Machine-learning estimates, not calculations

| compound | theory | remark | result |
|---|---|---|---|
| trigonal CaZn₂P₂(0001)/trigonal SrMg₂Sb₂(0001) | estimated r2SCAN+rVV10 | - | work of separation (WoS) 0.89 J/m² |
| hexagonal Co(0001)/orthorhombic BaCu₂Se₂(100) | estimated r2SCAN+rVV10 | this method failed a lab check: work of separation | work of separation (WoS) 2.13 J/m² |
| tetragonal Pt₂Si(112)/hexagonal TiB₂(101̄2) | estimated r2SCAN+rVV10 | - | work of separation (WoS) 3.63 J/m² |
| rhombohedral Bi₄Se₃(0001)/hexagonal Sc₂O₂S(0001) | estimated r2SCAN+rVV10 | this method failed a lab check: work of separation | work of separation (WoS) 0.29 J/m² |
| tetragonal La₂BiO₂(101)/cubic Al(111) | estimated r2SCAN+rVV10 | - | work of separation (WoS) 1.24 J/m² |
| cubic ScAl₃(110)/monoclinic Ca₃WO₆(101̄) | estimated r2SCAN+rVV10 | this method failed a lab check: work of separation | work of separation (WoS) 1.91 J/m² |
| cubic ThRh₃(100)/tetragonal ZnAl₂Te₄(100) | estimated r2SCAN+rVV10 | this method failed a lab check: work of separation | work of separation (WoS) 2.64 J/m² |
| rhombohedral CuRhO₂(101̄4)/cubic BaSnO₃(100) | estimated r2SCAN+rVV10 | - | work of separation (WoS) 0.93 J/m² |
| cubic K₂O(111)/tetragonal CaO₂(001) | estimated r2SCAN+rVV10 | - | work of separation (WoS) 0.43 J/m² |
| P63/mmc SrIn2P2(0001) on F-43m BN(110) | estimated r2SCAN+rVV10 | - | work of separation (WoS) 0.96 J/m² |
| orthorhombic BeO₂H₂(001)/trigonal Tm₂O₂S(0001) | estimated r2SCAN+rVV10 | - | work of separation (WoS) 0.9 J/m² |
| cubic ThTe(110)/trigonal SrMg₂As₂(0001) | estimated r2SCAN+rVV10 | this method failed a lab check: work of separation | work of separation (WoS) 1.08 J/m² |
| Fm-3m La(100) on Fm-3m NdN(100) | estimated r2SCAN+rVV10 | this method failed a lab check: work of separation | work of separation (WoS) 1.81 J/m² |
| Fm-3m Ac(110) on P4/nmm BaHCl(001) | estimated r2SCAN+rVV10 | this method failed a lab check: work of separation | work of separation (WoS) 0.33 J/m² |
| orthorhombic BiVO₄(010)/orthorhombic Sr₂Ge(100) | estimated r2SCAN+rVV10 | - | work of separation (WoS) 1.21 J/m² |
| rhombohedral ZnTiO₃(101̄4)/orthorhombic YAlO₃(100) | estimated r2SCAN+rVV10 | - | work of separation (WoS) 2.32 J/m² |
| cubic Cu₁₅Si₄(110)/cubic LaBi(100) | estimated r2SCAN+rVV10 | - | work of separation (WoS) 1.8 J/m² |
| cubic TmMg(100)/orthorhombic Si₂N₂O(110) | estimated r2SCAN+rVV10 | this method failed a lab check: work of separation | work of separation (WoS) 2.91 J/m² |
| P-43m Cu3NbSe4(100) on F-43m GaAs(100) | estimated r2SCAN+rVV10 | - | work of separation (WoS) 1.03 J/m² |
| orthorhombic CaAg(001)/cubic PrPt₂(110) | estimated r2SCAN+rVV10 | - | work of separation (WoS) 2.31 J/m² |
| tetragonal NbP(103)/trigonal AgScSe₂(101̄0) | estimated r2SCAN+rVV10 | this method failed a lab check: work of separation | work of separation (WoS) 0.94 J/m² |
| Im-3m Ta(110) on Fm-3m Pt(100) | estimated r2SCAN+rVV10 | - | work of separation (WoS) 6.88 J/m² |
| Pm-3m Sr3SnO(110) on I4/mmm NbGa3(101) | estimated r2SCAN+rVV10 | - | work of separation (WoS) 1.52 J/m² |
| hexagonal Hf₃Al₃C₅(0001)/hexagonal Y₅Ge₃(101̄0) | estimated r2SCAN+rVV10 | - | work of separation (WoS) 2.68 J/m² |
| orthorhombic NiSb₂(010)/orthorhombic NbB(001) | estimated r2SCAN+rVV10 | - | work of separation (WoS) 2.3 J/m² |
| tetragonal Gd₂BiO₂(101)/tetragonal ZrO₂(001) | estimated r2SCAN+rVV10 | this method failed a lab check: work of separation | work of separation (WoS) 1.58 J/m² |
| trigonal Sc₂C(101̄0)/cubic GaP(100) | estimated r2SCAN+rVV10 | this method failed a lab check: work of separation | work of separation (WoS) 2.95 J/m² |
| cubic PdCu₃(100)/rhombohedral PtCoO₂(0001) | estimated r2SCAN+rVV10 | - | work of separation (WoS) 4.87 J/m² |
| rhombohedral Zr₃O(101̄1)/tetragonal ZnGeP₂(100) | estimated r2SCAN+rVV10 | this method failed a lab check: work of separation | work of separation (WoS) 3.27 J/m² |
| orthorhombic CrB₄(101)/cubic ZrC(100) | estimated r2SCAN+rVV10 | - | work of separation (WoS) 3.18 J/m² |
| hexagonal CdBr₂(0001) [4H polytype]/orthorhombic BiCuS₂(100) | estimated r2SCAN+rVV10 | - | work of separation (WoS) 0.27 J/m² |
| Fe(110) deposited on TaB(101) | estimated r2SCAN+rVV10 | this method has passed no lab check, and failed one on pairs that react | interfacial cleavage energy 4.23 J/m² |